Properties predicted by machine learning (not simulated directly).

compound; space group; method; remark; highest optical phonon frequency at Γ [1/cm]
triclinic MgPBr2F5; P1; ML-r2SCAN+rVV10; without LO-TO splitting; 911